At the ML-r²SCAN level, BaNiB in P213 shows an Im ε_inter at ħω = 1.25 eV of 14.2. At the ML-r²SCAN level, trigonal YTh3GaSi3Pd9 in P3m1 shows an Im ε_inter at ħω = 1.25 eV of 23.5.